# Estimates from a network trained on simulations for real and hypothetical materials (not simulated directly)

[ML-r²SCAN] Bi in hcp Co at 650 K: grain-boundary segregation free energy ΔG_seg = -0.96 eV